This document contains no calculations or measurements, only machine-learned estimates of what each named method would give. Some random noise has been added.

In this work, the segregation energy for one Cr atom in an interstitial position located at the Si(110)/La2Ni3 (relaxed from COD 1540869) boundary (remark: an idealized interface) at the ML-estimated r²SCAN level is -1.35 eV.
Here the segregation energy (energy change on moving the dopant from inside the semiconductor to its most stable interface site) for a single N atom replacing Si in the interfacial region of Mg (hcp)/Si(111) (remark: an idealized interface) is given by ML-estimated r²SCAN as -2.27 eV.
Within the ML-estimated r²SCAN approximation, the dopant segregation energy (best interface site relative to the semiconductor interior, negative if the interface is preferred) for an interface between PtGe and Si(111) containing S at a site normally held by Si (remark: an idealized interface) takes the value -1.58 eV.
The ML-estimated r²SCAN result for the interfacial segregation energy of an extra N atom between lattice sites at the buried interface of Nb3Rh-covered Si(100) (remark: an idealized interface) is -2.13 eV.
Using ML-estimated r²SCAN, we find that the best-site segregation energy for the Mo_i defect at an interface site in the Ca/SiGe(100) stack (remark: an idealized interface) is -1.2 eV.
For the W_i defect at the interface that Si(100) forms with YPd3 (remark: an idealized interface), the ML-estimated r²SCAN segregation energy is -2.7 eV.
The entry for an interstitial C atom at the plane of contact between Ti2In5 and SiGe(100) (remark: an idealized interface) records the ML-estimated r²SCAN energy of segregation (dopant at the optimal interface site minus dopant in the semiconductor) as -3.2 eV.
Checked the ML-estimated r²SCAN best-site segregation energy for a-ErLaO3 on Si(100) with one Ti atom in an interstitial position at the interface (remark: an idealized interface; a learned potential made the glass) and got -7.04 eV.
Modelling the N_Ge substitutional defect at the Ge(100) face beneath a layer of PdCu (remark: an idealized interface) with ML-estimated r²SCAN, one finds that the interfacial segregation energy is -1.5 eV.
Next is a single Zn interstitial at the interface between a-Al0.6Nd0.4O1.5 and Si(100) (remark: an idealized interface; a learned potential made the glass), where ML-estimated r²SCAN puts the interface segregation energy (referenced to the dopant inside the semiconductor, negative if the best interface site attracts it) at about -0.2 eV.
The entry for Mg occupying one Ge site at the junction of NiSi and Ge(110) (remark: an idealized interface) records the ML-estimated r²SCAN interfacial dopant segregation energy as about -1.4 eV.
Result for an interface between Re and Si(111) containing the Ti_i defect (remark: an idealized interface), ML-estimated r²SCAN level, dopant segregation energy (best interface site relative to the semiconductor interior, negative if the interface is preferred): -1.05 eV.
ML-estimated r²SCAN | one C atom in an interstitial position at the boundary between Si(110) and a film of HfRh3 (remark: an idealized interface) | dopant segregation energy (best interface site relative to the semiconductor interior, negative if the interface is preferred) | -1.64 eV
